Predictions of a model fitted to DFT (not first-principles results).

Compound & Symmetry & Case & Method & Remark & Result \\
\hline
SrAc2H4S2 & I4/mmm, #139 & V(Ac), optimal growth conditions for forming the defect & ML-r2SCAN with HSE06 band edges & further charges may be stable & formation energy with Fermi level in mid gap 3.69 eV \\
ordered Mg0.5Cd0.5Se & R3m, #160 & S(Se), optimal growth conditions for forming the defect & ML-r2SCAN+rVV10 with HSE06 band edges & further charges may be stable & formation energy with Fermi level in mid gap 0.14 eV \\
YIn2N3 & P-3m1 & interstitial N, in the growth that favours it most & ML-r2SCAN with HSE06 band edges & further charges may be stable & formation energy with Fermi level in mid gap 3.45 eV \\
BaGe4O9 & P321, #150 & C(i), optimal growth conditions for forming the defect & ML-r2SCAN with HSE06 band edges & further charges may be stable & formation energy with Fermi level in mid gap 2.40 eV \\
ordered InSb0.5P0.5 & P-4m2, #115 & P(i), optimal growth conditions for forming the defect & ML-r2SCAN+rVV10 with HSE06 band edges & further charges may be stable & formation energy with Fermi level in mid gap 2.33 eV \\
Al2O3 & C2/m, #12 & Sb(Al), optimal growth conditions for forming the defect & ML-r2SCAN with HSE06 band edges & further charges may be stable & formation energy with Fermi level in mid gap 2.39 eV \\
BaInAsO & Pmc21 & Ba on In's site, in the growth that favours it most & ML-r2SCAN with HSE06 band edges & further charges may be stable & formation energy with Fermi level in mid gap 2.12 eV \\
Cu2CdSnSe2S2 & C2, #5 & P(Se), optimal growth conditions for forming the defect & ML-r2SCAN with HSE06 band edges & further charges may be stable & formation energy with Fermi level in mid gap 1.24 eV \\
Bi2TeSe2 & R-3m, #166 & Ca(Bi), optimal growth conditions for forming the defect & ML-r2SCAN+rVV10 with HSE06 band edges & further charges may be stable & formation energy with Fermi level in mid gap 0.42 eV \\
Sr6ZrO8 & Fm-3m & Li on Sr's site, in the growth that favours it most & ML-r2SCAN with HSE06 band edges & further charges may be stable & formation energy with Fermi level in mid gap 0.26 eV \\
CuHg2AlTe4 & I-4 & interstitial H & an ML model of the study of a defect (r2SCAN+rVV10, against HSE06's band edges) & further charges may be stable & defect's formation energy in mid-gap, under the growth that favours it 1.71 eV \\
Lu2BeO4 & I4/mmm, #139 & Lu(Be), optimal growth conditions for forming the defect & ML-r2SCAN with HSE06 band edges & further charges may be stable & formation energy with Fermi level in mid gap 1.12 eV \\